Predictions of a model fitted to DFT

[ML-r²SCAN] orthorhombic Cu2Li3Rh in Pbam, #55: d ln μ/d ln V of the magnetic moment μ = 3.7
[ML-r²SCAN+U] monoclinic PtMoCrTi2O9 in C2/c, #15: d ln μ/d ln V of the magnetic moment μ = 0.3
[ML-r²SCAN] tetragonal Ga2Cu3Ge8Ru3 in P4/mmm, #123: d ln μ/d ln V of the magnetic moment μ = 2.3
[ML-r²SCAN] trigonal Fe3Mn2Si4 in P-3m1, #164: d ln μ/d ln V of the magnetic moment μ = 1.7
[ML-r²SCAN] triclinic Fe3MgNd2La4Rb2Se15 in P-1, #2 (remark: 4f moments left out): d ln μ/d ln V of the magnetic moment μ = 0.1
[ML-r²SCAN] orthorhombic Rh5Ru2Co6Al9Sc10 in Immm, #71: d ln μ/d ln V of the magnetic moment μ = 3.9
[ML-r²SCAN+U] monoclinic Cr5O2F8 in P21, #4: d ln μ/d ln V of the magnetic moment μ = 0.1
[ML-r²SCAN] CaNiSeTe in P21/m: d ln μ/d ln V of the magnetic moment μ = 1.6